Estimates from a network trained on simulations for materials that may not exist (not simulated directly).

ML-r²SCAN+D3 run on non-crystalline Sn–Si–Se–S (45 at.% Sn, 22 at.% Si, 8 at.% Se and 25 at.% S) (remark: a learned potential made the glass) finished: predicted Eg excluding tail states = 1.3 eV
ML-DFT-HSE06 run on amorphous Y52Si48 oxynitride with 39% N (remark: a learned potential made the glass) finished: predicted electronic gap counting tail states = 4.2 eV
ML-DFT-r2SCAN run on non-crystalline Si-Sr-O-N (cation ratio Si:Sr = 84:16, N/(N+O) = 0.17) (remark: a learned potential made the glass) finished: predicted electronic gap counting tail states = 3.6 eV
ML-DFT-HSE06 run on non-crystalline La-Si-Ti-O-N (cation ratio La:Si:Ti = 57:39:4, N/(N+O) = 0.25) (remark: a learned potential made the glass) finished: predicted electronic gap counting tail states = 4.0 eV
ML-DFT-HSE06 run on amorphous Al43Ta29Si28 oxide (remark: a learned potential made the glass) finished: predicted electronic gap counting tail states = 5.0 eV
ML-DFT-HSE06 run on amorphous Si44La42Al14 oxynitride with 24% N (remark: a learned potential made the glass) finished: predicted electronic gap counting tail states = 4.3 eV
ML-DFT-r2SCAN run on non-crystalline MgAlLaSiOx (Mg:Al:La:Si = 50:35:8:7) (remark: a learned potential made the glass) finished: predicted electronic gap counting tail states = 3.8 eV
ML-DFT-r2SCAN run on amorphous Mg47Al38Ti10Sb5 oxide (remark: a learned potential made the glass) finished: predicted electronic gap counting tail states = 3.4 eV
ML-DFT-r2SCAN run on amorphous Si72Al21La7 oxide (remark: a learned potential made the glass) finished: predicted electronic gap counting tail states = 4.4 eV
ML-DFT-r2SCAN run on non-crystalline Ta-Si-O-N (cation ratio Ta:Si = 75:25, N/(N+O) = 0.39) (remark: a learned potential made the glass) finished: predicted electronic gap counting tail states = 2.4 eV
ML-r²SCAN+D3 run on non-crystalline Al–Ge–Te–Se (8 at.% Al, 41 at.% Ge, 22 at.% Te and 29 at.% Se) (remark: a learned potential made the glass) finished: predicted Eg excluding tail states = 1.3 eV
ML-r²SCAN+D3 run on non-crystalline As–S (19 at.% As and 81 at.% S) (remark: a learned potential made the glass) finished: predicted Eg excluding tail states = 2.2 eV
ML-DFT-HSE06 run on non-crystalline SiMgLaOx (Si:Mg:La = 73:22:5) (remark: a learned potential made the glass) finished: predicted electronic gap counting tail states = 5.6 eV
ML-DFT-r2SCAN run on non-crystalline Ga-Y-O (cation ratio Ga:Y = 89:11) (remark: a learned potential made the glass) finished: predicted electronic gap counting tail states = 3.3 eV
ML-DFT-r2SCAN run on non-crystalline SiLaMgTiOx (Si:La:Mg:Ti = 68:18:10:4) (remark: a learned potential made the glass) finished: predicted electronic gap counting tail states = 3.8 eV
ML-DFT-HSE06 run on amorphous Si66Sc34 oxide (remark: a learned potential made the glass) finished: predicted electronic gap counting tail states = 5.6 eV
ML-DFT-HSE06 run on non-crystalline Si-La-Sc-O-N (cation ratio Si:La:Sc = 52:30:18, N/(N+O) = 0.3) (remark: a learned potential made the glass) finished: predicted electronic gap counting tail states = 4.3 eV
ML-r²SCAN+D3 run on non-crystalline Ge–Si–Te (28 at.% Ge, 34 at.% Si and 38 at.% Te) (remark: a learned potential made the glass) finished: predicted Eg excluding tail states = 1.2 eV
ML-DFT-HSE06 run on non-crystalline Ga–Ge–Te (15 at.% Ga, 23 at.% Ge and 62 at.% Te) (remark: a learned potential made the glass) finished: predicted Eg excluding tail states = 1.3 eV
ML-DFT-HSE06 run on non-crystalline Ga–Si–As–Te (9 at.% Ga, 5 at.% Si, 52 at.% As and 34 at.% Te) (remark: a learned potential made the glass) finished: predicted Eg excluding tail states = 1.5 eV
ML-DFT-HSE06 run on amorphous Si60Ti27Sc13 oxide (remark: a learned potential made the glass) finished: predicted electronic gap counting tail states = 4.6 eV
ML-DFT-r2SCAN run on non-crystalline Si-Al-O-N (cation ratio Si:Al = 95:5, N/(N+O) = 0.23) (remark: a learned potential made the glass) finished: predicted electronic gap counting tail states = 4.0 eV
ML-DFT-HSE06 run on non-crystalline SiAlTaOx (Si:Al:Ta = 58:35:7) (remark: a learned potential made the glass) finished: predicted electronic gap counting tail states = 5.4 eV
ML-DFT-HSE06 run on amorphous Sb30Al10Se60 (remark: a learned potential made the glass) finished: predicted Eg excluding tail states = 2.0 eV